Surrogate-model predictions

Cu (Fm-3m), N migration by the vacancy mechanism, fcc, on Cu's site, paired with a vacancy of Cu | ML-DFT (r2SCAN) | migration barrier 1.01 eV
fluorite-type CaF2 (Fm-3m, cubic), Ga interstitial migration, singly positive | estimated hybrid DFT (HSE06) | migration barrier 1.21 eV
rutile GeO2, Ti_Ge–V_Ge complex | estimated hybrid DFT (HSE06) (remark: shallow levels aren't counted) | charge-state transition level (4−/3−) referenced to the VBM 2.03 eV
ZnSe, Cr interstitial migration, triply positive | ML-DFT (r2SCAN) | migration barrier 1.16 eV
theta-Al2O3, C_O–N_i complex | estimated hybrid DFT (HSE06) | E_bind for C_O^× + N_i′ → (C_O-N_i)′ (positive means attraction) 1.33 eV
rhombohedral LaAlO3, Li_Al–V_La complex | ML-hybrid DFT (HSE06) (remark: shallow levels aren't counted) | charge-state transition level (4−/3−) referenced to the VBM 1.66 eV
GaN, Sc_Ga–N_i complex | estimated hybrid DFT (HSE06) (remark: shallow levels aren't counted) | charge-state transition level (0/+) referenced to the VBM 1.69 eV
Si, Au_Si–N_i complex | estimated hybrid DFT (HSE06) | E_bind for EF = Ev + Eg/2 (positive means attraction) 1.46 eV
hexagonal La2O3 (P-3m1, trigonal), V_La–K_i complex | ML-estimated hybrid DFT (HSE06) | E_bind for V_La^× + K_i^• → (V_La-K_i)^• (positive means attraction) 1.28 eV
CuAu-type In0.5Ga0.5As, F_As–Li_In complex, modeled as an ordered alloy | ML-estimated hybrid DFT (HSE06) | E_bind for F_As^•• + Li_In′′ → (F_As-Li_In)^× (positive means attraction) 1.88 eV
rhombohedral YOF (R-3m, rhombohedral), Sn interstitial migration, doubly positive | ML-predicted DFT (r2SCAN) | migration barrier 1.91 eV
α-quartz SiO2, Lu_Si–K_i complex | ML-hybrid DFT (HSE06) (remark: shallow levels aren't counted) | charge-state transition level (0/+) referenced to the VBM 1.22 eV